ML-r²SCAN+rVV10 with HSE06 band edges predicts that a tin substitutional on indium in indium aluminum antimonide (InAlSb₂) in #122 (defect formation energy minimized over growth conditions) (remark: further charges may be stable) has an E_f(q = 0, E_F = E_VBM) of 0.92 eV.
ML-r²SCAN+rVV10 with HSE06 band edges gives a dysprosium substitutional on strontium in antiperovskite Sr₃BiN (defect formation energy minimized over growth conditions) (remark: further charges may be stable) an E_f(q = 0, E_F = E_VBM) of 0.82 eV.